# Surrogate-model predictions for known or invented materials (not first-principles results)

Calculations on Ho3 O4 Pt2 Y3 in P-1 with ML-r²SCAN yield a shear sound velocity of 2.3 km s⁻¹.